Machine-learning estimates (not first-principles results).

With ML-r2SCAN+rVV10 with HSE06 band edges, we obtain for Pt (111)/MoSi2N4 monolayer (remark: this method failed a lab check) a φBn of 1.39 eV.